ML-r2SCAN+D3 gives glassy As63Sb37 (at.%) (remark: a learned potential made the glass) a form. energy of 0.02 eV atom⁻¹.
ML-r²SCAN gives glassy (Sc2O3)0.34(Al2O3)0.33(La2O3)0.33 (remark: a learned potential made the glass) a form. energy of -3.46 eV atom⁻¹.
ML-r2SCAN+D3 gives glassy Ga16Ge23As29Se6S26 (at.%) (remark: a learned potential made the glass) a form. energy of -0.21 eV atom⁻¹.
ML-r²SCAN gives glassy (SiO2)0.842(La2O3)0.093(TiO2)0.066 (remark: a learned potential made the glass) a form. energy of -3.07 eV atom⁻¹.
ML-r²SCAN gives amorphous As51Sc49 oxide (remark: a learned potential made the glass) a form. energy of -2.69 eV atom⁻¹.
ML-r2SCAN+D3 gives glassy Si12Sb11Te55S22 (at.%) (remark: a learned potential made the glass) a form. energy of -0.11 eV atom⁻¹.
ML-r2SCAN+D3 predicts that amorphous Ge18As14S48Te20 (remark: a learned potential made the glass) has a form. energy of -0.12 eV atom⁻¹.
ML-r2SCAN+D3 gives glassy Sb16Te84 (at.%) (remark: a learned potential made the glass) a form. energy of 0.07 eV atom⁻¹.
ML-r²SCAN gives glassy (SiO2)0.851(Al2O3)0.075(Ta2O5)0.075 (remark: a learned potential made the glass) a form. energy of -2.93 eV atom⁻¹.
ML-r²SCAN gives amorphous Ti61La26Si13 oxide (remark: a learned potential made the glass) a form. energy of -3.14 eV atom⁻¹.
ML-r2SCAN+D3 gives amorphous Ga42S38Se20 (remark: a learned potential made the glass) a form. energy of -0.70 eV atom⁻¹.
ML-r2SCAN+D3 gives amorphous Ge23Si16Se61 (remark: a learned potential made the glass) a form. energy of -0.27 eV atom⁻¹.
ML-r2SCAN+D3 gives glassy Ga21Te79 (at.%) (remark: a learned potential made the glass) a form. energy of -0.08 eV atom⁻¹.
ML-r2SCAN+D3 predicts that amorphous Ge32Se12Te56 (remark: a learned potential made the glass) has a form. energy of 0.02 eV atom⁻¹.
ML-r2SCAN+D3 gives amorphous As38Ge16S46 (remark: a learned potential made the glass) a form. energy of -0.10 eV atom⁻¹.
ML-r²SCAN predicts that glassy (TeO2)0.75(La2O3)0.181(Ta2O5)0.069 (remark: a learned potential made the glass) has a form. energy of -2.19 eV atom⁻¹.
ML-r2SCAN+D3 gives glassy Ge33As8Se59 (at.%) (remark: a learned potential made the glass) a form. energy of -0.14 eV atom⁻¹.
ML-r2SCAN+D3 predicts that amorphous Sb34Nb28Se20Te18 (remark: a learned potential made the glass) has a form. energy of -0.57 eV atom⁻¹.
ML-r²SCAN gives glassy Si0.77La0.16Ti0.07O0.96N0.64 (remark: a learned potential made the glass) a form. energy of -2.26 eV atom⁻¹.
ML-r²SCAN gives glassy (SiO2)0.71(Al2O3)0.194(La2O3)0.097 (remark: a learned potential made the glass) a form. energy of -3.11 eV atom⁻¹.
ML-r2SCAN+D3 gives amorphous Ge25As15Se60 (remark: a learned potential made the glass) a form. energy of -0.12 eV atom⁻¹.
ML-r²SCAN predicts that amorphous Ge51Al49 oxide (remark: a learned potential made the glass) has a form. energy of -2.56 eV atom⁻¹.
ML-r2SCAN+D3 predicts that glassy Ga10Te16Se65S9 (at.%) (remark: a learned potential made the glass) has a form. energy of -0.07 eV atom⁻¹.
ML-r²SCAN gives glassy (TiO2)0.497(Al2O3)0.223(SiO2)0.229(Ta2O5)0.051 (remark: a learned potential made the glass) a form. energy of -3.01 eV atom⁻¹.
ML-r²SCAN gives glassy Ta0.5Si0.31Y0.14Sc0.05O1.514N0.427 (remark: a learned potential made the glass) a form. energy of -2.61 eV atom⁻¹.
ML-r2SCAN+D3 gives glassy Si26Se74 (at.%) (remark: a learned potential made the glass) a form. energy of -0.30 eV atom⁻¹.
ML-r²SCAN predicts that amorphous La57Si34Sc9 oxide (remark: a learned potential made the glass) has a form. energy of -3.47 eV atom⁻¹.
ML-r2SCAN+D3 gives glassy Ga24As11Te65 (at.%) (remark: a learned potential made the glass) a form. energy of -0.11 eV atom⁻¹.
ML-r²SCAN predicts that glassy La0.66Si0.32Ti0.02O1.278N0.262 (remark: a learned potential made the glass) has a form. energy of -3.10 eV atom⁻¹.
ML-r²SCAN gives glassy (SiO2)0.624(Al2O3)0.248(MgO)0.102(Sc2O3)0.025 (remark: a learned potential made the glass) a form. energy of -3.01 eV atom⁻¹.
ML-r²SCAN predicts that melt-quenched amorphous Ti0.4La0.28Al0.27Si0.05O1.725 (remark: a learned potential made the glass) has a form. energy of -3.27 eV atom⁻¹.
ML-r2SCAN+D3 predicts that glassy As54Se46 (at.%) (remark: a learned potential made the glass) has a form. energy of 0.02 eV atom⁻¹.